Formula & Functional & Remark & Electron barrier [eV] \\
\hline
1L PdSe2/ZrC(100) & ML-r²SCAN+rVV10 with HSE06 band edges & this method failed a lab check & 0.86 \\
monolayer MoSi2N4 on Pt3Sn(111) & ML-r²SCAN+rVV10 with HSE06 band edges & this method failed a lab check & 0.95 \\